Estimated by a model fitted to DFT

surrogate r2SCAN meta-GGA run on zinc-blende aluminum arsenide in F4̄3m, cubic, migration of the sulfur interstitial, q=+2 finished: migration barrier = 1.25 eV
ML-estimated r2SCAN meta-GGA run on Si in Fd-3m, Sc migration by the vacancy mechanism, diamond-cubic, on Si's site, paired with a vacancy of Si, charge 0 finished: migration barrier = 2.22 eV
ML-estimated r2SCAN meta-GGA run on zinc-blende ZnTe in F4̄3m, cubic, migration of the cobalt interstitial, q=+1 finished: migration barrier = 0.45 eV
estimated r2SCAN meta-GGA run on ZrO2 in P42/nmc, In migration by the vacancy mechanism, tetragonal, on Zr's site, paired with a vacancy of Zr, charge -5 finished: migration barrier = 2.7 eV
ML-r2SCAN meta-GGA run on θ-alumina in C2/m, monoclinic, vacancy-assisted diffusion of substitutional antimony on aluminum sites, q=-1 finished: migration barrier = 3.02 eV
ML-predicted r2SCAN meta-GGA run on rock-salt titanium carbide in Fm3̄m, cubic, vacancy-assisted diffusion of substitutional bromine on titanium sites finished: migration barrier = 5.06 eV
surrogate r2SCAN meta-GGA run on hcp ruthenium in P6₃/mmc, hexagonal, vacancy-assisted diffusion of substitutional arsenic on ruthenium sites finished: migration barrier = 1.96 eV
surrogate r2SCAN meta-GGA run on rutile tin dioxide in P4₂/mnm, tetragonal, migration of the bromine interstitial, q=-1 finished: migration barrier = 0.32 eV